Estimates from a network trained on simulations:

ML-r2SCANh run on LaNp3N6 (space group Cmc21, no. 36) finished: electronic part of the relative permittivity (εel) = 10.0